ML-HSE06 with spin–orbit coupling predicts that the Cd$_x$Zn$_{1-x}$O (x = 0.125)–Al$_x$Ga$_{1-x}$N (x = 0.75) heterointerface, pseudomorphic on GaN(0001) (remark: this method failed a lab check) has a valence band offset (Cd$_{0.125}$Zn$_{0.875}$O relative to Al$_{0.75}$Ga$_{0.25}$N) of 0.61 eV.
ML-HSE06 with spin–orbit coupling predicts that Hg0.6875Mg0.3125Se0.625Te0.375/CdSe0.875Te0.125 on GaSb(001) (remark: this method failed a lab check) has a valence band offset (Hg$_{0.6875}$Mg$_{0.3125}$Se$_{0.625}$Te$_{0.375}$ relative to CdSe$_{0.875}$Te$_{0.125}$) of 0.39 eV.
ML-HSE06 with spin–orbit coupling predicts that the In$_{0.5625}$Al$_{0.0625}$Ga$_{0.375}$As–In$_x$Al$_{1-x}$P (x = 0.125) heterointerface, pseudomorphic on InP(001) (remark: this method failed a lab check) has a valence band offset (In$_{0.5625}$Al$_{0.0625}$Ga$_{0.375}$As relative to In$_{0.125}$Al$_{0.875}$P) of 0.55 eV.
ML-HSE06 with spin–orbit coupling predicts that the In$_x$Al$_{1-x}$P (x = 0.875)–In$_x$Ga$_{1-x}$As (x = 0.5) heterointerface, pseudomorphic on In$_{0.75}$Al$_{0.25}$As(001) (remark: this method failed a lab check) has a valence band offset (In$_{0.875}$Al$_{0.125}$P relative to In$_{0.5}$Ga$_{0.5}$As) of -0.44 eV.
ML-HSE06 with spin–orbit coupling predicts that the GaAs–MgSe$_{1-x}$Te$_x$ (x = 0.75) heterointerface, pseudomorphic on In$_{0.125}$Al$_{0.875}$As(001) (remark: this method failed a lab check) has a valence band offset (GaAs relative to MgSe$_{0.25}$Te$_{0.75}$) of 0.50 eV.
ML-HSE06 with spin–orbit coupling predicts that the In$_x$Al$_{1-x}$As (x = 0.0625)–In$_x$Ga$_{1-x}$P (x = 0.5625) heterointerface, pseudomorphic on InP(001) (remark: this method failed a lab check) has a valence band offset (In$_{0.0625}$Al$_{0.9375}$As relative to In$_{0.5625}$Ga$_{0.4375}$P) of -0.07 eV.
ML-HSE06 with spin–orbit coupling predicts that the Si$_{1-x}$Ge$_x$ (x = 0.125)–Ge$_{1-x}$Sn$_x$ (x = 0.03125) heterointerface, pseudomorphic on Si$_{0.71875}$Ge$_{0.28125}$(001) (remark: this method failed a lab check) has a valence band offset (Si$_{0.875}$Ge$_{0.125}$ relative to Ge$_{0.96875}$Sn$_{0.03125}$) of -0.93 eV.
ML-HSE06 with spin–orbit coupling predicts that GaAs/In0.125Al0.625Ga0.25As on In0.2325Ga0.7675As(001) (remark: this method failed a lab check) has a valence band offset (GaAs relative to In$_{0.125}$Al$_{0.625}$Ga$_{0.25}$As) of 0.39 eV.
ML-HSE06 with spin–orbit coupling predicts that the InAs–In$_{0.875}$Ga$_{0.125}$As$_{0.375}$P$_{0.625}$ heterointerface, pseudomorphic on InAs(001) (remark: this method failed a lab check) has a valence band offset (InAs relative to In$_{0.875}$Ga$_{0.125}$As$_{0.375}$P$_{0.625}$) of 0.09 eV.
ML-HSE06 with spin–orbit coupling gives the AlSb–In$_{0.375}$Al$_{0.625}$As$_{0.8125}$Sb$_{0.1875}$ heterointerface, pseudomorphic on GaAs$_{0.5}$Sb$_{0.5}$(001) (remark: this method failed a lab check) a valence band offset (AlSb relative to In$_{0.375}$Al$_{0.625}$As$_{0.8125}$Sb$_{0.1875}$) of 0.54 eV.
ML-HSE06 with spin–orbit coupling predicts that the Si$_{1-x}$Ge$_x$ (x = 0.28125)–Si$_{1-x}$Ge$_x$ (x = 0.34375) heterointerface, pseudomorphic on Si$_{0.6875}$Ge$_{0.3125}$(001) (remark: this method failed a lab check) has a valence band offset (Si$_{0.71875}$Ge$_{0.28125}$ relative to Si$_{0.65625}$Ge$_{0.34375}$) of -0.05 eV.
ML-HSE06 with spin–orbit coupling predicts that the Al$_x$Ga$_{1-x}$N (x = 0.875)–InN heterointerface, pseudomorphic on GaN(0001) (remark: this method failed a lab check) has a valence band offset (Al$_{0.875}$Ga$_{0.125}$N relative to InN) of -1.25 eV.
ML-HSE06 with spin–orbit coupling gives the Al$_x$Ga$_{1-x}$As (x = 0.8125)–Hg$_x$Zn$_{1-x}$S (x = 0.375) heterointerface, pseudomorphic on GaAs(001) (remark: this method failed a lab check) a valence band offset (Al$_{0.8125}$Ga$_{0.1875}$As relative to Hg$_{0.375}$Zn$_{0.625}$S) of 0.71 eV.
ML-HSE06 with spin–orbit coupling gives Ge/Si0.65625Ge0.25Sn0.09375 on InP(001) (remark: this method failed a lab check) a valence band offset (Ge relative to Si$_{0.65625}$Ge$_{0.25}$Sn$_{0.09375}$) of 0.34 eV.
ML-HSE06 with spin–orbit coupling predicts that the In$_{0.75}$Al$_{0.0625}$Ga$_{0.1875}$As$_{0.6875}$P$_{0.3125}$–In$_x$Ga$_{1-x}$As (x = 0.5) heterointerface, pseudomorphic on InP(001) (remark: this method failed a lab check) has a valence band offset (In$_{0.75}$Al$_{0.0625}$Ga$_{0.1875}$As$_{0.6875}$P$_{0.3125}$ relative to In$_{0.5}$Ga$_{0.5}$As) of -0.13 eV.
ML-HSE06 with spin–orbit coupling gives AlAs0.375Sb0.625/InAs0.6875P0.3125 on Ge(110) (remark: this method failed a lab check) a valence band offset (AlAs$_{0.375}$Sb$_{0.625}$ relative to InAs$_{0.6875}$P$_{0.3125}$) of 0.18 eV.
ML-HSE06 with spin–orbit coupling gives the InAs–AlP$_{1-x}$Sb$_x$ (x = 0.5625) heterointerface, pseudomorphic on InP(110) (remark: this method failed a lab check) a valence band offset (InAs relative to AlP$_{0.4375}$Sb$_{0.5625}$) of 0.25 eV.
ML-HSE06 with spin–orbit coupling gives the In$_{0.9375}$Al$_{0.0625}$As$_{0.9375}$Sb$_{0.0625}$–In$_{0.6875}$Al$_{0.125}$Ga$_{0.1875}$As$_{0.6875}$Sb$_{0.3125}$ heterointerface, pseudomorphic on GaSb(001) (remark: this method failed a lab check) a valence band offset (In$_{0.9375}$Al$_{0.0625}$As$_{0.9375}$Sb$_{0.0625}$ relative to In$_{0.6875}$Al$_{0.125}$Ga$_{0.1875}$As$_{0.6875}$Sb$_{0.3125}$) of -0.17 eV.
ML-HSE06 with spin–orbit coupling predicts that the In$_x$Al$_{1-x}$N (x = 0.1875)–Al$_x$Ga$_{1-x}$N (x = 0.625) heterointerface, pseudomorphic on GaN(0001) (remark: this method failed a lab check) has a valence band offset (In$_{0.1875}$Al$_{0.8125}$N relative to Al$_{0.625}$Ga$_{0.375}$N) of 0.05 eV.
ML-HSE06 with spin–orbit coupling predicts that In0.0625Al0.9375P/In0.25Al0.75As on In0.625Ga0.375P(001) (remark: this method failed a lab check) has a valence band offset (In$_{0.0625}$Al$_{0.9375}$P relative to In$_{0.25}$Al$_{0.75}$As) of -0.43 eV.
ML-HSE06 with spin–orbit coupling predicts that the In$_x$Al$_{1-x}$As (x = 0.3125)–In$_{0.625}$Al$_{0.3125}$Ga$_{0.0625}$As heterointerface, pseudomorphic on GaAs(110) (remark: this method failed a lab check) has a valence band offset (In$_{0.3125}$Al$_{0.6875}$As relative to In$_{0.625}$Al$_{0.3125}$Ga$_{0.0625}$As) of -0.30 eV.
ML-HSE06 with spin–orbit coupling predicts that the Hg$_{0.375}$Cd$_{0.125}$Mg$_{0.5}$Te–Hg$_{0.3125}$Cd$_{0.625}$Mg$_{0.0625}$Se$_{0.0625}$Te$_{0.9375}$ heterointerface, pseudomorphic on CdTe(001) (remark: this method failed a lab check) has a valence band offset (Hg$_{0.375}$Cd$_{0.125}$Mg$_{0.5}$Te relative to Hg$_{0.3125}$Cd$_{0.625}$Mg$_{0.0625}$Se$_{0.0625}$Te$_{0.9375}$) of -0.22 eV.
ML-HSE06 with spin–orbit coupling gives the In$_x$Ga$_{1-x}$As (x = 0.5)–In$_x$Al$_{1-x}$As (x = 0.375) heterointerface, pseudomorphic on In$_{0.6875}$Ga$_{0.3125}$As(001) (remark: this method failed a lab check) a valence band offset (In$_{0.5}$Ga$_{0.5}$As relative to In$_{0.375}$Al$_{0.625}$As) of 0.27 eV.
ML-HSE06 with spin–orbit coupling gives the In$_x$Ga$_{1-x}$As (x = 0.625)–ZnSe heterointerface, pseudomorphic on GaAs(001) (remark: this method failed a lab check) a valence band offset (In$_{0.625}$Ga$_{0.375}$As relative to ZnSe) of 1.12 eV.